{"compound": "AuCu3/GaSb (110) Schottky contact", "method": "ML-DFT-r2SCAN", "interface energy [J m⁻²]": 0.72}
{"compound": "PtTe2 on ZnSe(110)", "method": "ML-DFT-r2SCAN", "interface energy [J m⁻²]": 0.64}
{"compound": "YAg/GaSb (001) Schottky contact", "method": "ML-DFT-r2SCAN", "interface energy [J m⁻²]": -1.00}
{"compound": "TaPt2/β-Ga2O3 (100) Schottky contact", "method": "ML-DFT-r2SCAN", "interface energy [J m⁻²]": 1.35}
{"compound": "ZrB2/Si (111) Schottky contact, with Be segregation", "method": "ML-DFT-r2SCAN", "interface energy [J m⁻²]": 1.58}
{"compound": "WIr3/AlP (001) Schottky contact", "method": "ML-DFT-r2SCAN", "interface energy [J m⁻²]": 1.20}
{"compound": "NiSi/H-terminated diamond (001) Schottky contact", "method": "ML-DFT-r2SCAN", "interface energy [J m⁻²]": 2.01}
{"compound": "PtAl2 on AlGaSb2(001)", "method": "ML-DFT-r2SCAN", "interface energy [J m⁻²]": 0.81}
{"compound": "CoAl/Si (110) Schottky contact, with B segregation", "method": "ML-DFT-r2SCAN", "interface energy [J m⁻²]": 0.91}
{"compound": "YAg/diamond (111) Schottky contact", "method": "ML-DFT-r2SCAN", "interface energy [J m⁻²]": 2.39}
{"compound": "GdB2/H-terminated diamond (111) Schottky contact", "method": "ML-DFT-r2SCAN", "interface energy [J m⁻²]": 0.48}
{"compound": "Ni2B on ZnO(000-1)", "method": "ML-DFT-r2SCAN", "interface energy [J m⁻²]": 1.60}
{"compound": "Zr2Ag on Ga2AsSb(110)", "method": "ML-DFT-r2SCAN", "interface energy [J m⁻²]": -0.79}
{"compound": "ZrGa2/c-BN (110) Schottky contact", "method": "ML-DFT-r2SCAN", "interface energy [J m⁻²]": 3.23}
{"compound": "Ni3Si on InAlAs2(110)", "method": "ML-DFT-r2SCAN", "interface energy [J m⁻²]": 1.23}
{"compound": "Ta2B/AlGaN2 (10-10) Schottky contact", "method": "ML-DFT-r2SCAN", "interface energy [J m⁻²]": 1.73}
{"compound": "Ti3SiC2/GaN (000-1) Schottky contact", "method": "ML-DFT-r2SCAN", "interface energy [J m⁻²]": -1.46}
{"compound": "PdCoO2/Ga2AsSb (001) Schottky contact", "method": "ML-DFT-r2SCAN", "interface energy [J m⁻²]": -2.06}
{"compound": "HfIr3 on Ge(001)", "method": "ML-DFT-r2SCAN", "interface energy [J m⁻²]": 0.75}
{"compound": "NiSi/InGaP2 (110) Schottky contact", "method": "ML-DFT-r2SCAN", "interface energy [J m⁻²]": 1.20}
{"compound": "V3Pd/InAs (110) Schottky contact", "method": "ML-DFT-r2SCAN", "interface energy [J m⁻²]": 0.65}
{"compound": "NiGa/Ge (110) Schottky contact", "method": "ML-DFT-r2SCAN", "interface energy [J m⁻²]": 0.81}
{"compound": "IrSi/diamond (001) Schottky contact", "method": "ML-DFT-r2SCAN", "interface energy [J m⁻²]": 3.97}
{"compound": "CaAl2/InP (001) Schottky contact", "method": "ML-DFT-r2SCAN", "interface energy [J m⁻²]": -0.29}